These notes report only estimates from a machine-learned model of what the named methods would give, not calculations or measurements. Some random noise has been added.

The segregation energy (best interface site versus semiconductor bulk, negative values favour pile-up) that ML-estimated DFT-r2SCAN assigns to Ru at an interstitial site at the Bi (arsenic type)/Ge(111) interface (remark: an idealized interface) is -1.0 eV.
For reference, the ML-estimated DFT-r2SCAN solute segregation energy (energy with the dopant at its preferred interface site less that with it in the semiconductor) for the B_Si substitutional defect at the junction of ZrGe2 and Si(100) (remark: an idealized interface) is -0.2 eV.
The best-site segregation energy obtained with ML-estimated DFT-r2SCAN for the Nb interstitial at the interface of TaB2 on SiGe(110) (remark: an idealized interface) is -2.52 eV.
The ML-estimated DFT-r2SCAN energy of segregation (dopant at the optimal interface site minus dopant in the semiconductor) for an extra Au atom between lattice sites at the interface between TaRh3 and SiGe(100) (remark: an idealized interface) is -1.3 eV.
ML-estimated DFT-r2SCAN segregation energy (negative when the best interface site is more stable than a site inside the semiconductor) for the Ta_i defect at the junction of Ni4B3 (relaxed from COD 1510942) and Si(100) (remark: an idealized interface): -3.57 eV.
ML-estimated DFT-r2SCAN | the Sn_Si substitutional defect where YPt2 meets Si(100) (remark: an idealized interface) | segregation energy (negative when the best interface site is more stable than a site inside the semiconductor) | about -0.3 eV
Modelling LaSe on Si(111) with the Hf_i defect at the interface (remark: an idealized interface) with ML-estimated DFT-r2SCAN, one finds that the interface segregation energy (lowest-energy interface site minus semiconductor bulk site) is -1.6 eV.
